Formula  Space group  Functional  Polaron binding energy for electrons [meV]
Nd2TiO5  Pnma  ML-r2SCAN  328